- Li2FeH2P2O6 (Pnma, orthorhombic): ML-r2SCAN+U shifted to the HSE06 gap Abbe number 59.1
- potassium hexafluoroantimonate(V) (P-31c, trigonal): ML-r2SCAN shifted to the HSE06 gap Abbe number 91
- YAlSn2O7 (Imma): ML-r2SCAN shifted to the HSE06 gap Abbe number 45.3
- gallium titanium sulfide (Ga2TiS5) (C2/c, monoclinic): ML-r2SCAN shifted to the HSE06 gap Abbe number 7.4
- Zn20H22CuN4O8 (P-1, triclinic): ML-r2SCAN+rVV10 shifted to the HSE06 gap Abbe number 22.5
- Co3Cd3As4O16 (C2/c, monoclinic): ML-r2SCAN shifted to the HSE06 gap Abbe number 31.6
- C32H20Br4Cu2N2O8 (C2/m, monoclinic): ML-r2SCAN+rVV10 shifted to the HSE06 gap Abbe number 22.0
- strontium plutonium sulfide (Sr6PuS8) (Fm-3m, cubic): ML-r2SCAN shifted to the HSE06 gap Abbe number 13.1
- Ca6N3H2I (P-3m1, trigonal): ML-r2SCAN shifted to the HSE06 gap Abbe number 10.2
- calcium scandium oxide (Ca11Sc14O32) (C2, monoclinic): ML-r2SCAN shifted to the HSE06 gap Abbe number 40.6
- RbMgCrF6 (P-31c): ML-r2SCAN+U shifted to the HSE06 gap Abbe number 84
- magnesium pyrosulfate (P-1, triclinic): ML-r2SCAN shifted to the HSE06 gap Abbe number 87
- BGO (C2/m, monoclinic): ML-r2SCAN shifted to the HSE06 gap Abbe number 26.8
- lithium yttrium americium oxide (LiY2AmO6) (Fm-3m, cubic): ML-r2SCAN shifted to the HSE06 gap + SOC Abbe number 17.9
- MnP6Br2O16 (P21/m, monoclinic): ML-r2SCAN+rVV10 shifted to the HSE06 gap Abbe number 58.8
- Sr4Ti4GeSi3O20 (P1): ML-r2SCAN shifted to the HSE06 gap Abbe number 29.3
- PtSe2Br2 (C2/m, monoclinic): ML-r2SCAN+rVV10 shifted to the HSE06 gap Abbe number 4.93
- C10H15N3OCr (P-1): ML-r2SCAN+rVV10 shifted to the HSE06 gap Abbe number 20.2
- C7H11ClCuN2O (P-1, triclinic): ML-r2SCAN+rVV10 shifted to the HSE06 gap Abbe number 25.5
- Nd2SrK7B15O30 (R32, rhombohedral): ML-r2SCAN shifted to the HSE06 gap Abbe number 68
- cesium lanthanum aluminum chloride (CsLaAl2Cl6) (R3, rhombohedral): ML-r2SCAN+rVV10 shifted to the HSE06 gap Abbe number 18.8
- AlPO2S2 (P42/m, tetragonal): ML-r2SCAN+rVV10 shifted to the HSE06 gap Abbe number 30.9
- In2Ba3O5F2 (I4/mmm, tetragonal): ML-r2SCAN+rVV10 shifted to the HSE06 gap Abbe number 32.2
- Rb2NaGdBr3Cl3 (P-31m): ML-r2SCAN+U shifted to the HSE06 gap Abbe number 48.6
- Hf2Li7Ba3K3Se12 (P-3m1, trigonal): ML-r2SCAN shifted to the HSE06 gap Abbe number 9.2
- strontium zirconium oxide (Sr2Zr7O16) (Pbcn, orthorhombic): ML-r2SCAN shifted to the HSE06 gap Abbe number 41.0
- Tl2BiI5O15 (Aem2, orthorhombic): ML-r2SCAN shifted to the HSE06 gap + SOC Abbe number 18.0
- YbAl3Sc4O12 (R32, rhombohedral): ML-r2SCAN shifted to the HSE06 gap Abbe number 55.5
- PoMnWO6 (C2/c): ML-r2SCAN+U shifted to the HSE06 gap Abbe number 10.2
- rubidium manganese tantalum oxide (Rb2MnTa2O7) (P-31c, trigonal): ML-r2SCAN+U shifted to the HSE06 gap Abbe number 35.0
- CoSbF6 (Fm-3m, cubic): ML-r2SCAN shifted to the HSE06 gap Abbe number 19.3
- Ru2H6OS (P21/c, monoclinic): ML-r2SCAN+rVV10 shifted to the HSE06 gap Abbe number 7.6